# Estimates from a network trained on simulations for known or invented materials (not calculations)

| crystal | space group | system | theory | remark | result |
|---|---|---|---|---|---|
| trigonal Ca2 Gd2 O5 | P-3, trigonal | (11-20) surface plane | ML-r2SCAN | - | ionization potential (IP) 4.36 eV |
| trigonal Cs2 Pt1 Zn1 | P-3m1, trigonal | (0001) surface plane | ML-r2SCAN+rVV10 | - | E_vac − EF 1.92 eV |
| Rh(111) on top of TaN(110) (rock salt structure) | - | - | ML-r2SCAN+rVV10 | this method failed a lab check | W_sep 4.85 J/m² |
| 4H SiC(11-20) with a MgBr2(0001) overlayer | - | - | ML-r2SCAN+rVV10 with HSE06 band edges | - | valence band offset of the film with respect to the substrate -1.94 eV |
| tetragonal Ca1 Cs2 O1 | I4/mmm, tetragonal | - | ML-r2SCAN | - | G-modulus 4.33 GPa |
| amorphous Zr0.7Hf0.3O2 on Ge | - | - | ML-r2SCAN with hybrid band edges | a learned potential made the glass; this method failed a lab check | conduction band offset (barrier for electrons) 2.25 eV |
| CoAl(110) on In2O3(0001) (corundum structure) | - | - | ML-r2SCAN+rVV10 with HSE06 band edges | - | n-SBH -0.56 eV |
| MgS/InxAl1−xAs (x = 0.625) heterostructure, coherently strained to (001)-oriented InP | - | - | ML-HSE06 + SOC | this method failed a lab check | valence band offset of the first layer with respect to the second layer -2.12 eV |